# Neural-network predictions for real and hypothetical materials

ML-DFT-HSE06 run on BeCdSn2As4 (I-4), C on As's site (remark: further charges may be stable) finished: (0/-1) charge transition level above the VBM = 0.0 eV
ML-DFT-r2SCAN run on La4Th2ZnRhN2O10 (P-1) finished: shear modulus = 56 GPa
ML-DFT-r2SCAN run on Ga32As7P24Cl (P-43m, #215) finished: formation energy = -0.5 eV atom⁻¹
ML-DFT-r2SCAN run on ordered Mg0.6Cd0.4S (I-4m2, #119), neutral missing S atom (v_S), S-rich limit finished: formation energy = 3.3 eV
ML-r2SCAN+rVV10 run on BL V2S5 (remark: this method failed a lab check) finished: work of separation = 0.32 J/m^2
ML-DFT-r2SCAN run on Ba2PoF8 (Imm2, #44) finished: electron effective mass = 2.7 mₑ
ML-DFT-r2SCAN run on La2FeCoTe2O12 (P-1, #2) finished: hole effective mass = 13 mₑ
ML-DFT-r2SCAN run on amorphous 51.3Y2O3-22.6Ta2O5-17.4SiO2-8.7TiO2 (mol%) (remark: a learned potential made the glass) finished: estimated electronic gap counting tail states = 3.8 eV